Values estimated by a neural network for known or invented materials:

[ML-r2SCAN] Y4Mg6Zr4PtRh in #148: absorptive part of the interband relative permittivity at 1.25 eV = 31
[ML-r2SCAN] TmTaO4 in P2/c, at 300 K: wavenumber below which vibrational modes carry 90% of the heat current = 314 cm^-1